Surrogate-model predictions

formula  space group  case  functional  remark  result
monoclinic ZrO2  P21/c  nearest-neighbor pair of Y replacing a Zr atom and W at a Zr site  ML-predicted HSE06  -  binding energy of the neutral pair 3.36 eV
theta-Al2O3  -  complex of a Hf_Al substitution and a Be atom at an interstitial site  estimated HSE06  -  binding energy of the pair in charge state +3 -1.02 eV
monoclinic HfO2  -  interstitial Na and a single C atom replacing O side by side  ML-HSE06  -  binding energy for C_O(+1) + Na_i(+1) → C_O–Na_i(+2) 0 eV
GaP  F-43m  N migration by the vacancy mechanism, zinc-blende, on P's site, paired with a vacancy of P, charge -1  ML-r2SCAN  -  kinetic barrier to long-range diffusion 2.62 eV
zinc-blende SiGe  -  F atom at an interstitial site beside an Au_Si substitution, an ordered alloy  surrogate HSE06  shallow levels aren't counted  E(-1/-2) − E_VBM 0.73 eV
tetragonal SnO  -  Zn on Sn's site next to interstitial Li  ML-estimated HSE06  -  binding energy (positive if they attract) (Zn_Sn(0) + Li_i(+1) → Zn_Sn–Li_i(+1)) 0.24 eV
TiO2  -  P interstitial carrying total charge +1, rutile  ML-estimated HSE06  -  diffusion barrier 1.2 eV
rutile SnO2  -  As at a Sn site paired with Ta at a Sn site  surrogate HSE06  shallow levels aren't counted  E(+2/0) − E_VBM 2.28 eV
wurtzite AlN  -  Ru on interstitial sites [+3]  surrogate HSE06  -  diffusion barrier 2.64 eV
SiC  P63mc  Y_Si bound to a nearest-neighbour Si vacancy, q = +3, 4H  ML-predicted r2SCAN  -  kinetic barrier to long-range diffusion 4.82 eV
diamond cubic Si  Fd-3m  Al on Si's site next to interstitial vanadium (V, which isn't a vacancy)  ML-HSE06 hybrid DFT  -  pairing energy (neutral pair from neutral constituents, energy released on pairing) 1.69 eV
zinc-blende GaAs  -  nearest-neighbor pair of K at a Ga site and C at an As site  ML-HSE06  shallow levels aren't counted  -2/-3 level, VBM-referenced 1.03 eV
β-Si3N4  P63/m  hafnium substituting for silicon paired with a Be_i interstitial  surrogate HSE06  shallow levels aren't counted  transition level above valence band (0/-1) 4.75 eV
β-Ga2O3  -  Cu replacing a Ga atom next to S on the O site  ML-HSE06  shallow levels aren't counted  ε(+2/0) referenced to the valence band edge 2.03 eV
BN  F-43m  complex of Lu replacing a B atom and a H atom at an interstitial site  surrogate HSE06  -  complex binding energy for total charge -1 0.9 eV
HfZrO4  Pc  F_O-Sr_Zr pair, an ordered alloy  estimated HSE06  -  binding energy evaluated at the conduction band's bottom 0.43 eV